Approximate values: calculated results with some random noise added.

Approximate r2SCAN (VASP, relaxed, cutoff ev: 400) predicts the impurity segregation energy from the bulk for C for Si in the film (site 6, with 4 Ti, 1 Ge and 1 Si as neighbours) at a contact of amorphous Ti0.50(Si,Ge)0.50 on Si0.5Ge0.5, sample 12 to be -0.87 eV.
Within the approximate HSE06 with spin–orbit coupling approximation, the Ev(first layer) - Ev(second layer) for ZnSTe (Te content 37.5%)/ZnS0.5Se0.25Te0.25 grown on ZnSe(001) takes the value about 0.00 eV.
Here the E(solute in Si) − E(solute in Si0.75Ge0.25) for Cu_i at the Si/Si0.75Ge0.25(001) heterointerface (1.66×10¹⁴ per cm²) (remark: the alloy is an ordered stand-in) is given by approximate DFT (r2SCAN) as -0.14 eV.
According to approximate hybrid DFT (HSE06), the solute energy within In0.25Ga0.75N referenced to that within GaN for Zn incorporated on Ga or In sites at the In0.25Ga0.75N/GaN(0001) heterojunction interface (2.85×10¹⁴ per cm²) equals about -0.25 eV.
Within the approximate HSE06 with spin–orbit coupling approximation, the Ev(first layer) - Ev(second layer) for InGaAs (In content 25%)/GaAs grown on GaAs(110) takes the value -0.03 eV.
The approximate hybrid DFT (HSE06) number for the acceptor ionization energy (−1/0) of Al on Hf's site next to F on O's site in HfZrO4 (Pc, an ordered alloy) is 5.65 eV.
Q: What is the approximate DFT (r2SCAN) E(impurity in Ge) − E(impurity in Si) for magnesium substituted for germanium or silicon at the interface of Ge grown on Si(110) (1.59×10¹⁴ per cm²)? A: -1.3 eV.
Density functional theory with approximate HSE06 with spin–orbit coupling puts the Ec(second layer) - Ec(first layer) for AlGaP (Al content 75%)/AlGaP (Al content 87.5%) grown on GaP(001) at -0.04 eV.
Turning to Fe_Al, Fe_Ga or Fe_In at the In0.5Al0.5As/In0.5Ga0.5As(001) interface (1.44×10¹⁴ per cm²), the approximate DFT (r2SCAN) energy difference ΔE for Al-site substitution in the first In0.5Al0.5As atomic layer, measured from the main interface site amounts to about 0.06 eV.
Q: What is the approximate hybrid DFT (HSE06) ε(−3/−2) − Ev for the F-B pair (F_O–B_Be) in wurtzite beryllium monoxide (remark: B_Be–F_O(-3) can rearrange into a lower defect; B_Be–F_O can rearrange into a lower defect)? A: 8.20 eV.
For the H-Al pair (H_i–Al_Si) in 4H-carborundum, approximate hybrid DFT (HSE06) gives the Ec − ε(−2/0) as 0.50 eV.
For a film of trigonal Sb2Te (0001) on pyrochlore-type La2Zr2O7 (110) (remark: this method failed a lab check: work of separation), approximate r2SCAN+rVV10 gives the separation work as 0.21 J m⁻².
Q: What is the approximate hybrid DFT (HSE06) segregation energy from bulk In0.5Al0.5As for Sc_Al, Sc_Ga or Sc_In at the In0.5Al0.5As/In0.5Ga0.5As(001) interface (1.44×10¹⁴ per cm²)? A: about -0.1 eV.
For Zn in place of Ga at the interface of InAs on GaSb(001) (1.33×10¹⁴ per cm²), the E_rel (Ga site, GaSb atomic layer 2, main interface site = 0) at the approximate hybrid DFT (HSE06) level of theory is 0.0 eV.
This section concerns O substituting for As at the Al0.5Ga0.5As/GaAs(001) heterointerface (1.56×10¹⁴ per cm²), whose segregation energy from bulk GaAs in approximate DFT (r2SCAN) is -1.13 eV.
According to approximate HSE06 with spin–orbit coupling, the impurity segregation energy from the bulk for substitutional S on Si site 1 of plane 2, with 4 Si nearest neighbors, in sample 14 of an amorphous Ti0.50Si0.50 contact to Si equals -2.26 eV.
System: the vacancy-Zn pair (V_P–Zn_Ga) in zinc-blende gallium monophosphide (remark: v_P can rearrange into a lower defect); functional: approximate hybrid DFT (HSE06); complex binding energy (neutral pair from neutral constituents, isolated defects minus complex): about 2.56 eV.
